Machine-learning estimates, not calculations

According to estimated HSE06, a La_Zr-Mn_i pair in monoclinic ZrO2 (P2_1/c, No. 14) has an E_b (La_Zr^- + Mn_i^2+ -> (La_Zr-Mn_i)^+, energy cost of separating the pair) of 0.68 eV.